A fitted model's guesses.

Calculations on a S substitutional on F (SF) in Ba2YC2O6F3 (No. 60) with ML-HSE06 (remark: further charges may be stable) yield a (0/−) CTL above the VBM of 2.7 eV. Calculations on an Al substitutional on Sn (AlSn) in orthorhombic SnMgN2 with ML-r2SCAN with HSE06 band edges (remark: further charges may be stable) yield a (0/−) CTL above the VBM of 0.6 eV. Calculations on a vacant Ra site (VRa) in RaGe2P2 (No. 105) with ML-HSE06 (remark: further charges may be stable) yield a (0/−) CTL above the VBM of 0.0 eV. With ML-DD-RSH-CAM, we obtain for a Ni substitutional on Cd (NiCd) in CdSiAs2 (No. 122) (remark: further charges may be stable) a (0/−) CTL above the VBM of 0.9 eV. Calculations on a P substitutional on S (PS) in wurtzite-stannite HgCu2SiS4 with ML-r2SCAN with HSE06 band edges (remark: further charges may be stable) yield a (0/−) CTL above the VBM of 0.5 eV. Calculations on a N substitutional on O (NO) in TiZnBi2O6 (No. 146) with ML-DD-RSH-CAM (remark: further charges may be stable) yield a (0/−) CTL above the VBM of 1.7 eV. Calculations on a Ge antisite on the C site (GeC) in Sr2GeCO6 (No. 12) with ML-r2SCAN with HSE06 band edges (remark: further charges may be stable) yield a (0/−) CTL above the VBM of 4.1 eV. With ML-HSE06, we obtain for O vacancy in TlSn(PO2)3 (R3) (remark: further charges may be stable) a (0/−) CTL above the VBM of 2.9 eV. With ML-r2SCAN with HSE06 band edges, we obtain for an Al substitutional on Nb (AlNb) in Nb2Ba4O9 (No. 176) (remark: further charges may be stable) a (0/−) CTL above the VBM of 1.5 eV. Calculations on a Na substitutional on Ba (NaBa) in BaO (No. 194) with ML-r2SCAN with HSE06 band edges (remark: further charges may be stable) yield a (0/−) CTL above the VBM of 0.5 eV. Calculations on a Fr antisite on the Se site (FrSe) in FeFrSe2 (No. 15) with ML-r2SCAN+rVV10 with HSE06 band edges (remark: further charges may be stable) yield a (0/−) CTL above the VBM of 1.7 eV. Calculations on K on O's site in K9Si2Br7O33 (Pnma) with ML-HSE06 (remark: further charges may be stable) yield a (0/−) CTL above the VBM of 3.0 eV. With ML-DD-RSH-CAM, we obtain for a vacant C site (VC) in B4C (No. 166) (remark: further charges may be stable) a (0/−) CTL above the VBM of 1.7 eV. With ML-r2SCAN with HSE06 band edges, we obtain for a N substitutional on O (NO) in RhSbO4 (No. 30) (remark: further charges may be stable) a (0/−) CTL above the VBM of 1.9 eV. With ML-r2SCAN+rVV10 with HSE06 band edges, we obtain for a F substitutional on Se (FSe) in InGeSe (No. 166) (remark: further charges may be stable) a (0/−) CTL above the VBM of 0.6 eV. Calculations on a La substitutional on Hf (LaHf) in TiHf3O8 (No. 2) with ML-HSE06 (remark: further charges may be stable) yield a (0/−) CTL above the VBM of 0.7 eV.